Estimates, from a fitted model

# ML-estimated atomic volume Ω [Å³]; ML-estimated elastic modulus E [GPa]; ML-estimated melting temperature [K]
Tl4CuRe6AgS13 = 21 48.2 1121
FeNi2BaP3O12 = 12.1 142 1466
Si31Sn20 = 25 104 1026
Pt2InPr = 21 106 1747
PrH2SO5F (space group P21/c) = 11.3 65 874
Sn2MgHo = 24 79 1323
ZrC2Se2O6F6 = 15.2 23.1 543
CdZr (space group Pm-3m) = 21 98 1430
Be3Si3Ni4SO12 (space group P-43n) = 11.0 181 1806
Sm2CsS4Cu = 25 71 1545
Te22Mo3C9 = 29 23.4 684
Rb2Zn3H2S3O12F4 = 13.0 51 810
GaK2H2Br5O = 27 15.3 500
GdS2P3O13 = 13.2 70 970
CdRb2Ge3Se8 = 30 27.8 889
BaH2Se2O6 = 14.5 37.2 786
CrTl4Br6 (space group Cccm) = 32 19.7 694
PtK2Br2N4O8 = 17.5 22.8 550
Al0.133Ga0.057Fe2.66O4 = 10.2 192 1734
RbSrAlF6 = 15.1 63 1228
GaCu0.9Li0.1Cl4 (space group P-42c) = 25 21.1 503
Ca2SbP3 = 23 73 1270
CdRbP = 28 49.7 1105
Ir2NiSe4 = 18.0 100 1279
InEr3As (space group Pm-3m) = 25 120 1951
Fe2GeMo2 = 13.4 252 1664
Ni2GaMg = 12.8 123 1403
PtC5IO5 = 19.1 17.9 619
H2Sr4CBr6O4 = 21 33.7 952
Cu11Fe4As4Br16 = 24 39.9 747
InK3Br6 = 34 16.1 795
Ba0.9Sr0.1WO4 = 16.2 70 1662